Surrogate-model predictions for materials that may not exist (not simulated directly).

Calculations on La4NiZn3 [Pmm2] with ML-r2SCAN yield a plasma frequency of 2.86 eV. Calculations on Ba2Pd2Ga3 [C2/m] with ML-r2SCAN yield a plasma frequency of 3.55 eV. With ML-r2SCAN, we obtain for Y3Al2Sn4 [C2/m] a plasma frequency of 3.24 eV. Calculations on Na2NbAl [F-43m] with ML-r2SCAN yield a plasma frequency of 2.96 eV. With ML-r2SCAN, we obtain for La24Zn16CoAu7 [P-3m1] a plasma frequency of 2.18 eV. With ML-r2SCAN, we obtain for Y2RuIr3 [R-3m] a plasma frequency of 3.74 eV. Calculations on Cr3Fe [Immm] with ML-r2SCAN yield a plasma frequency of 2.39 eV. With ML-r2SCAN, we obtain for Ba2Zn15F [P-4m2] a plasma frequency of 4.02 eV. With ML-r2SCAN, we obtain for MgZrSb [P4/nmm] a plasma frequency of 3.20 eV. With ML-r2SCAN, we obtain for SbGaSn [F-43m] a plasma frequency of 2.09 eV. Calculations on FeCo6Al5 [Cmmm] with ML-r2SCAN, from the Fermi surface yield a mean plasma frequency of 3.37 eV. Calculations on Mg7Hg8AlO16 [C2/m] with ML-r2SCAN+U yield a plasma frequency of 2.15 eV. Calculations on NbPt5Zn4 [P4/mmm] with ML-r2SCAN yield a plasma frequency of 6.00 eV. Calculations on NbVCrMn [F-43m] with ML-r2SCAN yield a plasma frequency of 5.30 eV. Calculations on Fe2MnGa [P4/mmm] with ML-r2SCAN yield a plasma frequency of 4.15 eV. With ML-r2SCAN, we obtain for Sc3Ti3N5 [C2/m] a plasma frequency of 3.19 eV.